At the ML-DFT (r2SCAN) level, the (105) surface of Zn2HgGeS4 in Pmn21 (from the bulk band edges) shows an ionisation energy of 5.86 eV.

At the ML-r2SCAN+rVV10 level, the Pnma SrZrO₃(010)/Immm RbO(011) interface, fit 3 (remark: this method failed a lab check) shows a W_sep of 0.76 J m⁻².

According to ML-r2SCAN+rVV10, an Y(0001)/matlockite-type BiOCl(001) stack (remark: this method failed a lab check) has a W_sep of 1.86 J m⁻².

According to ML-DFT (r2SCAN), the a-Al₂O₃–Zn₃Au interface (remark: a learned potential made the glass) has an unrelaxed interfacial separation energy per unit area of 0.83 J m⁻².

At the ML-DFT (r2SCAN) level, SnSbSe₃ in #14 shows a modulus of rigidity (G) of 9.1 GPa.

At the ML-r2SCAN with hybrid band edges level, amorphous Ti0.6Be0.4O1.6 on Si (remark: a learned potential made the glass; this method failed a lab check) shows a CBO (barrier for electrons) of 0.30 eV.

At the ML-DFT (r2SCAN) level, Cs₆Rb₂Bi₈Te₇Pb₂₁W₄ in #194 shows an E_f of -0.30 eV/atom.

At the ML-DFT (r2SCAN) level, Pt₄Zn₉Al₃Sc₂₄ in #164 shows an estimated band gap Eg of 0.00 eV.

According to ML-hybrid DFT (HSE06), V₄Mg₃YO₁₂ in #1 has a clamped-ion dielectric permittivity ε(∞) of 5.46.

At the ML-DFT (r2SCAN) level, amorphous Mg57Ni25Ca18 (remark: a learned potential made the glass; the modulus is about 15% above a fully relaxed glass's) shows a Young's modulus (Y) of 41.2 GPa.

At the ML-r2SCAN+rVV10 with HSE06 band edges level, P6/mmm BaAg₅(0001)/C2/c Bi₂Ti₄O₁₁(100) (remark: this method failed a lab check) shows a Schottky barrier height for electrons of 0.34 eV.

At the ML-DD-RSH-CAM level, the V_O defect in BiBaO₂Br in #15 (remark: further charges may be stable) shows a transition level ε(0/-1) measured from the VBM of 4.62 eV.